Estimates, from a fitted model

Re: ML-estimated thermal conductivity λ of Dy₁.₉₈Co₀.₀₂S₃ (space group Ia3̄)
It's 1.0 W/(m K).

Re: ML-estimated thermal conductivity λ of Ni₃SbS₄ (space group I4̄2m)
It's 10 W/(m K).

Re: ML-estimated thermal conductivity λ of SeF₄
It's 1.0 W/(m K).

Re: ML-estimated thermal conductivity λ of Cs₃Bi₂I₆F₃
It's 0.21 W/(m K).

Re: ML-estimated thermal conductivity λ of Al₀.₄In₀.₆As (space group F4̄3m)
It's 1.6 W/(m K).